Machine-learned estimates follow: all values approximate what the named method would give, and none is a calculation or measurement. Some random noise has been added.

For the interface between tungsten(110) and lanthanum scandate (100) (orthorhombic perovskite type) containing a sheet density of 1.1e15 S atoms per cm² (remark: this method failed a lab check: a work of adhesion's change between two substrates), the work of separation after relaxation expected from ML-r2SCAN+rVV10 is about 0.5 J m⁻².
For reference, the ML-r2SCAN segregation energy (negative when the best interface site is more stable than a site inside the semiconductor) for the Te-on-Si substitution located at the SiGe(110)/magnesium boundary (remark: an idealized interface) is -2.1 eV.
For Cr on Ca's site next to interstitial Ta in CaF2 (Fm-3m), ML-HSE06 gives the binding energy of the complex (positive means attraction) for neutral pair from neutral constituents as 4.0 eV.
We consider a substitutional Sb atom located at the silicon(110)/cobalt disilicide boundary (remark: an idealized interface), for which the ML-r2SCAN segregation energy per atom (most stable interface position minus a position inside the semiconductor) is -0.8 eV.
Entry for platinum(111) on Al2SiO5(101) (andalusite type) with 0.33 ML of F where the two meet (remark: this method failed a lab check: a work of adhesion's change between two substrates): ML-r2SCAN+rVV10 relaxed separation work = about 2.1 J m⁻².
The overall cluster binding energy (all species neutral, positive when more stable than the fully separated parts) obtained with ML-HSE06 for a single Sb2Zn2V defect in diamond cubic Si is 7.17 eV.
For the solute segregation energy (energy with the dopant at its preferred interface site less that with it in the semiconductor) for interstitial B where NiGa meets germanium(001) (remark: an idealized interface), the ML-r2SCAN value is about -2.7 eV.
[ML-HSE06] The interstitial detachment energy (cost of moving the added interstitial far from the cluster, all species neutral) for the defect in diamond cubic Si (Fd-3m) made by adding one F atom in an interstitial position to the vacancy-centred BiV cluster is about 2.5 eV.
The ML-r2SCAN result for the segregation energy (negative when the best interface site is more stable than a site inside the semiconductor) of interstitial N where Sc3RuC4 meets silicon(110) (remark: an idealized interface) is -3.5 eV.
Applied to diamond cubic Si (Fd-3m) containing a single Hf interstitial attached to a dopant-vacancy complex of composition Mg4V, ML-HSE06 gives the capture energy (drop in energy on adding one neutral interstitial to the neutral cluster) as 2.5 eV.
Within ML-r2SCAN, the segregation energy per dopant atom for substitutional Al on the Si site at the YIn3 (relaxed from COD 1539399)/silicon(001) interface (remark: an idealized interface) comes to -1.4 eV.
For the interfacial dopant segregation energy of the Zr interstitial at the interface of ZrIr3 (relaxed from COD 1523584) on silicon(111) (remark: an idealized interface), ML-r2SCAN yields -3.0 eV.
According to ML-HSE06, the association energy (> 0 is attractive) for neutral defects for the complex formed by Ti-site P and an interstitial Ni atom in antiferrodistortive SrTiO₃ equals about 1.5 eV.
Estimated bulk-to-interface transfer energy (dopant energy at the best interface site minus that in the semiconductor) for trivanadium silicide on silicon(110) with Sc at an interstitial site at the interface (remark: an idealized interface) (ML-r2SCAN): -2.2 eV.
What does ML-HSE06 give for the interstitial trapping energy of interstitial Hf bound to the dopant-decorated vacancy GaV in germanium (Ge) (remark: all defects neutral)? 2.9 eV.
Entry for a complex of a substitutional Ta dopant and a substitutional Fe dopant in α-Ge: ML-HSE06 complex binding energy (> 0 is attractive) for neutral defects = 2.0 eV.
The ML-r2SCAN solute segregation energy (energy with the dopant at its preferred interface site less that with it in the semiconductor) for C on the Si sublattice at the interface between YGa6 and SiGe(001) (remark: an idealized interface) is -0.4 eV.
